Estimates for ideal, clean interfaces

compound  method  remark  W_sep [J m-2]
Pm-3m MgAg(111) on Cmcm Nb2B3(111)  surrogate r2SCAN+rVV10  -  2.4
I4/mmm Na₂HgO₂(001) on a P6₃/mmc AgCoO₂(0001) substrate  surrogate r2SCAN+rVV10  -  1.01
Pm3̄m K₃OI(100) on an I4̄ Cu₂ZnGeTe₄(001) substrate  surrogate r2SCAN+rVV10  -  1.3
Pnma Ni₂Si(100) on an Im3̄m Fe(110) substrate  surrogate r2SCAN+rVV10  -  4.23
Pm3̄m BaNbO₃(100) on a P6₃/mmc Ta₂AlC(0001) substrate  surrogate r2SCAN+rVV10  -  2.8
P6/mmm MgB₂(101̄1) on a Cmcm Y₃Ge₄(001) substrate  surrogate r2SCAN+rVV10  -  1.8
Fm3̄m KF(100) on a Pnma Sb₂Se₃(100) substrate  surrogate r2SCAN+rVV10  -  0.18
Fd3̄m HfMo₂(111) on a P6̄m2 MoP(0001) substrate  surrogate r2SCAN+rVV10  -  6.25
P6₃/mmc V₂AlC(0001) on a P6₃/mmc CuAlO₂(112̄0) substrate  surrogate r2SCAN+rVV10  this method failed a lab check: work of separation  2.36
Pm-3m TaIr3(110) on Pm-3m Na3OCl(110)  surrogate r2SCAN+rVV10  this method failed a lab check: work of separation  1.46
Pd(001) on a HfN(110) substrate  surrogate r2SCAN+rVV10  this method has passed no lab check, and failed one on pairs that react  4.66
Cmmm BiTi8O7(010) on P-3m1 MgI2(01-11)  surrogate r2SCAN+rVV10  this method failed a lab check: work of separation  0.65
Pm-3n V3Sb(110) on Fd-3m Lu2Ti2O7(110)  surrogate r2SCAN+rVV10  this method failed a lab check: work of separation  2.39
Fm3̄m Pt(111) on a P6₃/mmc ZrNi₃(0001) substrate  surrogate r2SCAN+rVV10  -  4.82
P4̄2₁c Pd₄S(100) on a Fm3̄m Au(111) substrate  surrogate r2SCAN+rVV10  -  2.89
Pd(111) on a N-terminated ε-TaN-structured TaN(112̄1) substrate  surrogate r2SCAN+rVV10  this method has passed no lab check, and failed one on pairs that react  3.14